Machine-learning estimates, not calculations

ML-HSE06 run on α-quartz SiO2, substitutional K on the Si site and Al on the Si sublattice on neighbouring sites (remark: shallow levels aren't counted) finished: energy of the +1/0 transition above the valence band top = 1.12 eV
ML-predicted r2SCAN run on MoS2 [P63/mmc], interstitial Ta diffusion, bulk 2H, charge +2 finished: migration barrier = 1.52 eV
surrogate HSE06 run on silicon, complex of platinum substituting for silicon and an extra, interstitial nitrogen atom (remark: shallow levels aren't counted) finished: E(+1/0) − E_VBM = 0.34 eV
surrogate r2SCAN run on Ta [Im-3m], Cd_Ta with a neighbouring V_Ta, bcc finished: energy barrier for diffusion (excluding formation) = 1.02 eV
ML-predicted HSE06 run on HfZrO4 [Pc], W at a Zr site beside Cu substituting for Hf, an ordered alloy (remark: shallow levels aren't counted) finished: -2/-3 thermodynamic level (from VBM) = 4.12 eV
ML-predicted HSE06 run on bulk 2H-WSe2, nearest-neighbour pair of one In atom in place of a host W atom and Si at a site normally held by Se finished: charge-neutral pair binding energy = 0.66 eV
ML-estimated HSE06 run on bixbyite In2O3, Ga(In) diffusing via V(In) carrying total charge -3 finished: migration barrier = 2.13 eV
ML-estimated HSE06 run on rhombohedral LaAlO3, F_O-P_La pair (remark: shallow levels aren't counted) finished: position of the +1/-1 level above the VBM = 3.99 eV
surrogate r2SCAN run on ZnSe [F-43m], S migration by the interstitial mechanism, zinc-blende, charge -2 finished: energy barrier for diffusion (excluding formation) = 1.06 eV
ML-estimated HSE06 run on polar orthorhombic HfO2, As_i in charge state 0 finished: diffusion barrier = 1.11 eV
estimated HSE06 run on beta-Si3N4, complex of Hf on the Si site and a Li_i interstitial finished: stabilization energy of the pair in Hf_Si(-1) + Li_i(-1) → Hf_Si–Li_i(-2) = 0.83 eV
ML-HSE06 run on monoclinic ZrO2, Cd on Zr's site next to Cl on O's site finished: equilibrium binding energy at the host's own trapped hole's level = 1.23 eV
ML-HSE06 run on h-BN, interstitial F next to interstitial Fe finished: binding energy of the neutral pair = 4.41 eV
ML-HSE06 run on tetragonal rutile SnO2, Te_O-Y_Sn complex (remark: shallow levels aren't counted) finished: location of ε(+3/+1) above the valence band edge = 1.17 eV
ML-HSE06 run on cuprite (Cu2O), N_O substitutional defect and Ti occupying one Cu site on neighbouring sites finished: pair binding energy at total charge +1 = 0.44 eV
ML-estimated HSE06 run on zinc-blende SiGe, B on Si's site next to interstitial Ni, an ordered alloy (remark: shallow levels aren't counted) finished: ε(+1/0) referenced to the valence band edge = 0.03 eV